Machine-learning estimates, not calculations

P-6m2 WN(10-12) on Pbca PdSe2(001) by surrogate r2SCAN+rVV10 (remark: this method failed a lab check: work of separation) -> ideal work of separation 2.77 J/m2
AgMg(110) on CuAl2-type Ni2B(112) by surrogate r2SCAN+rVV10 (remark: this method has passed no lab check, and failed one on pairs that react) -> ideal work of separation 2.97 J/m2
Os(0001)/Hf2Si(101) interface by surrogate r2SCAN+rVV10 -> ideal work of separation 4.53 J/m2
V2C(010)/Ag(100) interface by surrogate r2SCAN+rVV10 -> ideal work of separation 2.4 J/m2
Pmmn Cu3Al(100) on Fm-3m ScB12(111) by surrogate r2SCAN+rVV10 -> ideal work of separation 4.24 J/m2
NiSb(0001)/NbP(101) interface by surrogate r2SCAN+rVV10 -> ideal work of separation 3.31 J/m2
Cu(100)/AgBr(100) interface by surrogate r2SCAN+rVV10 (remark: this method failed a lab check: work of separation) -> ideal work of separation 1.24 J/m2
Fm-3m Ir(111) on I41md TaAs(103) by surrogate r2SCAN+rVV10 -> ideal work of separation 3.38 J/m2
Al(100)/Ba3In2O6(001) interface by surrogate r2SCAN+rVV10 (remark: this method failed a lab check: work of separation) -> ideal work of separation 1.32 J/m2
Ta4N5(001)/BiF3(010) interface by surrogate r2SCAN+rVV10 (remark: this method failed a lab check: work of separation) -> ideal work of separation 1.66 J/m2
Cmcm HfTe5(010) on P6/mmm LaZn5(10-10) by surrogate r2SCAN+rVV10 -> ideal work of separation 1.29 J/m2
Pa(110)/ZnAl2O4(110) interface by surrogate r2SCAN+rVV10 (remark: this method failed a lab check: work of separation) -> ideal work of separation 2.64 J/m2